Pt(001)–KBr(001) (rock salt structure) interface | ML-r²SCAN+rVV10 (remark: this method failed a lab check) | W_sep 0.63 J/m²
Sr(111) on LiF(110) (rock salt structure) | ML-r²SCAN+rVV10 (remark: this method failed a lab check) | W_sep 0.43 J/m²
K(110)–VC(001) (rock salt structure) interface | ML-r²SCAN+rVV10 (remark: this method failed a lab check) | W_sep 0.85 J/m²
Ni(001) on NbC(110) (rock salt structure) | ML-r²SCAN+rVV10 (remark: this method failed a lab check) | W_sep 4.54 J/m²
Pt(001) on Ta-ended Ta2N(0001) (ε-Fe2N structure) | ML-r²SCAN+rVV10 (remark: this method failed a lab check) | W_sep 6.44 J/m²
TiN(001) on SnO2(110) (rutile structure) | ML-r²SCAN+rVV10 (remark: this method failed a lab check) | W_sep 1.74 J/m²
Fe(110) on BaO(110) (rock salt structure) | ML-r²SCAN+rVV10 (remark: this method failed a lab check) | W_sep 1.53 J/m²
Li(110)–LiTaO3(11−20) (lithium niobate structure) interface | ML-r²SCAN+rVV10 (remark: this method failed a lab check) | W_sep 1.52 J/m²
Ir(111)–V-terminated SrVO3(001) (cubic perovskite structure) interface | ML-r²SCAN+rVV10 (remark: this method failed a lab check) | W_sep 1.74 J/m²
Ni(111) on TaC(001) (rock salt structure) | ML-r²SCAN+rVV10 (remark: this method failed a lab check) | W_sep 3.42 J/m²
Ni(111)–Ti-terminated Ti3SiC2(0001) (312 MAX structure) interface | ML-r²SCAN+rVV10 (remark: this method failed a lab check) | W_sep 5.30 J/m²
Pb(001)–C-terminated W2C(110) (ζ-Fe2N structure) interface | ML-r²SCAN+rVV10 (remark: this method failed a lab check) | W_sep 1.31 J/m²
Bi(0001)–YF3(111) (β-YF3 structure) interface | ML-r²SCAN+rVV10 (remark: this method failed a lab check) | W_sep 0.26 J/m²
Al(001)–WB(112) (α-MoB structure) interface | ML-r²SCAN+rVV10 (remark: this method failed a lab check) | W_sep 2.92 J/m²
Al(001)–LiF(001) (rock salt structure) interface | ML-r²SCAN+rVV10 (remark: this method failed a lab check) | W_sep 0.19 J/m²
Rh(001)–TiAl-terminated Ti3AlN(001) (antiperovskite structure) interface | ML-r²SCAN+rVV10 (remark: this method failed a lab check) | W_sep 5.43 J/m²
Pd(111) on SnO(001) (litharge structure) | ML-r²SCAN+rVV10 (remark: this method failed a lab check) | W_sep 2.27 J/m²
Re(0001)–SrF2(111) (fluorite structure) interface | ML-r²SCAN+rVV10 (remark: this method failed a lab check) | W_sep 0.55 J/m²
La(111)–TiO2(001) (anatase structure) interface | ML-r²SCAN+rVV10 (remark: this method failed a lab check) | W_sep 2.50 J/m²
Co(0001)–MoB2(01−12) (rhombohedral MoB2 structure) interface | ML-r²SCAN+rVV10 (remark: this method failed a lab check) | W_sep 3.82 J/m²
Sb(0001)–Mo-terminated SrMoO3(001) (cubic perovskite structure) interface | ML-r²SCAN+rVV10 (remark: this method failed a lab check) | W_sep 0.94 J/m²
Cu(001)–MoB(112) (α-MoB structure) interface | ML-r²SCAN+rVV10 (remark: this method failed a lab check) | W_sep 3.60 J/m²
Ni(001)–Mo2C(111) (ζ-Fe2N structure) interface | ML-r²SCAN+rVV10 (remark: this method failed a lab check) | W_sep 4.08 J/m²
Ti(0001) on Si-ended Mo3Si(110) (A15 structure) | ML-r²SCAN+rVV10 (remark: this method failed a lab check) | W_sep 4.63 J/m²